ML estimates for known or invented materials.

La1 Mg4 Pd2 Sr1 (space group Amm2) | ML-r²SCAN | predicted bandgap energy 0.00 eV
Ag3 C1 Co6 Os3 (space group Imm2) | ML-r²SCAN (remark: without LO-TO splitting) | maximum zone-center phonon frequency (no LO-TO splitting) 657 1/cm
Lu7Bi8AlO32 (space group C2), (001) surface | ML-r²SCAN | IP 6.72 eV
(001) Ag1 Ba2 Sn12 Th3 surface (space group Cmcm) | ML-RPBE | DFT (RPBE) adsorption energy for C* 3.51 eV
PtSn on diamond(110) | ML-r2SCAN with HSE06 band edges (remark: this method failed a lab check) | n-type Schottky barrier height 4.14 eV
Ga2 Se1 Si1 (space group I-42d), Vac_Si center | ML-DD-RSH-CAM (remark: further charges may be stable) | trap level Et − Ev (0/-) 0.61 eV
DyMg6Sn2 (space group I41/a) | ML-HSE (remark: 4f levels left out) | predicted bandgap energy 0.00 eV
Bi1 In2 La5 (space group I4/mcm) | ML-r²SCAN | predicted bandgap energy 0.00 eV
ZrZn2 on GaN(000-1) | ML-r2SCAN with HSE06 band edges (remark: this method failed a lab check) | n-type Schottky barrier height 0.93 eV
Nb3Te(100) [Pm-3n]/SrBiO3(010) [P21/c] interface | ML-r2SCAN+rVV10 with HSE06 band edges (remark: this method failed a lab check) | n-type Schottky barrier height -0.14 eV
Al0.54Si0.4Ti0.06Ox glass | an ML model of a learned potential | mass per unit volume 2.58 g/cm3
Ca3B3NbTh2O14 (space group P321) | ML-r²SCAN | bulk modulus B0 125 GPa
(31-2) Mo4 Ta3 W5 surface (space group C2/m) | ML-r²SCAN | WF 4.70 eV
(104) P1 Zn1 surface (space group P4/mmm) | ML-RPBE | CO adsorption energy using the revised PBE functional of Hammer, Hansen and Nørskov -0.31 eV
Zr3Mo8SiO32 (space group C2) | ML-HSE | predicted bandgap energy 4.19 eV
ZnSe(110)/Hf5Sn3 interface | ML-r2SCAN with HSE06 band edges (remark: this method failed a lab check) | n-type Schottky barrier height 0.55 eV
(01-15) Ca3 Pd7 Zn2 surface (space group R-3m) | an ML model of the study of adsorption in HSE06+D4 (starting from r2SCAN's structures) | E_ads of H2O (HSE06+D4) -0.96 eV
Rb2LiBO3 (space group C2) | ML-r2SCAN+U+rVV10 | bulk modulus B0 41.9 GPa
C11H11CdNO5 (space group P-1) | ML-r2SCAN+rVV10 | hole effective mass mh* 10.1 m_0
ScZrSe2 (space group P63/mmc), (11-20) surface | ML-r2SCAN+rVV10 | surface energy per unit area 1.19 J/m^2
I4/mcm TiSb2(112) on I4/mcm KInTe2(211) | ML-r2SCAN+rVV10 (remark: this method failed a lab check) | work of separation 0.62 J/m^2
ZnZrF6 (space group R-3) | ML-HSE | predicted bandgap energy 8.38 eV
Nb2Se3(10-1) [P21/m]/Ag2BaSnSe4(010) [I222] interface | ML-r2SCAN+rVV10 with HSE06 band edges (remark: this method failed a lab check) | n-type Schottky barrier height 0.60 eV
Ti0.52Bi0.48Ox glass | ML-r2SCAN with HSE06's shift (remark: a learned potential made the glass; this method failed a lab check) | predicted optical band gap Eg from the Tauc plot 3.61 eV
Er4SiSe3 (space group I4/mmm) | ML-r2SCAN+rVV10 | shear modulus μ 56 GPa
Bi2 O6 Sr1 (space group P-31m), Vac_O center | ML-DD-RSH-CAM (remark: further charges may be stable) | trap level Et − Ev (0/-) 3.68 eV
Au1 Ba6 Pt3 (space group P21/m) | ML-r²SCAN | enthalpy of formation -0.74 eV atom⁻¹
Al9 Ni1 Se1 V1 (space group P4/mmm) | ML-r²SCAN | enthalpy of formation -0.24 eV atom⁻¹
B3 N2 Sc4 Sn1 (space group R3m) | ML-r²SCAN | predicted bandgap energy 0.00 eV
B16 N16 O6 Ti3 (space group P-3) | ML-HSE | predicted bandgap energy 1.91 eV
Al1 As8 H1 Hf7 Ni7 (space group Pm) | ML-r²SCAN | shear modulus μ 74 GPa
La5 Se2 (space group C2/c) | ML-r²SCAN | resistivity ρ at 300 K 274 μΩ-cm